Bear in mind that EuMn2In9 has an ML-estimated electrical resistivity of 80 μΩ cm.